Crystal, Symmetry, Case, Method, Remark, Result
CCo2Ga, "P63/mmc, no. 194", "single Co ↔ Ga site swap, charge: 0", ML-DFT-r2SCAN, -, energy cost of swapping two nearby atoms 2.33 eV
F4NaTl, "P63mc, no. 186", (10-10) face, ML-DFT-r2SCAN, -, E_surf 0.37 J/m^2
BaGaInO4, "P63, no. 173", "neutral missing barium atom, Ba-rich", ML-DFT-r2SCAN, -, energy of formation 10.04 eV
B2CaORh2, "I4/mmm, no. 139", "single B ↔ Rh site swap, charge: 0", ML-DFT-r2SCAN, -, energy cost of swapping two nearby atoms 3.96 eV
film of fcc Au (100) on tetragonal Cs2HgO2 (001), -, -, ML-r2SCAN+rVV10 with HSE06 band edges, this method failed a lab check, Schottky barrier height for electrons 2.69 eV
CH7N7O4, P-1, (1-13) surface, ML-DFT-r2SCAN, -, ionization potential 6.57 eV
O5SnSr3, "P21, no. 4", "interstitial oxygen, in the growth that favours it most", ML-r2SCAN with HSE06 band edges, further charges may be stable, formation energy with the Fermi level at midgap 1.25 eV
PdNiLa4, I41md, -, ML-DFT-HSE06, -, predicted VBM–CBM gap 0.00 eV
"PbTiO3/KxAg1−xNbO3 (x = 0.5) heterojunction, coherently strained to (001)-oriented Ba0.5Ca0.5ZrO3", -, -, an ML model of a dielectric-dependent hybrid with spin–orbit coupling, this method failed a lab check, valence band step from K0.5Ag0.5NbO3 to PbTiO3 0.59 eV
film of ScCo on In2AsP (001), -, -, ML-DFT-r2SCAN, -, γ_int -0.41 J/m^2
amorphous Ge38As12Si11Se39, -, -, ML-r2SCAN+D3, a learned potential made the glass, energy of formation (E_form) -0.09 eV atom⁻¹
amorphous As43Ga5Y5Se47, -, -, ML-r2SCAN+D3, a learned potential made the glass, energy of formation (E_form) -0.18 eV atom⁻¹
antimony triiodide, "R-3, no. 148", oxygen at the antimony position, ML-r2SCAN+rVV10 with HSE06 band edges, further charges may be stable, trap level Et − Ev (0/1-) 0.78 eV
Ni25Pr4, "P6/mmm, no. 191", (21-32) face, ML-DFT-r2SCAN, -, E_surf 1.97 J/m^2
Fe (110)/molybdenum disilicide-type MoSi2 (110) interface, -, -, ML-r2SCAN+rVV10, this method failed a lab check, separation work 4.47 J/m^2
Li2SrSnS4, I-42m, -, ML-DFT-r2SCAN, -, predicted VBM–CBM gap 2.89 eV